# Neural-network predictions for known or invented materials

Ca3Cd2Si3Ru2O15 in Pnma was studied in ML-DFT-r2SCAN, where its elastic constant (C13) equals 87 GPa.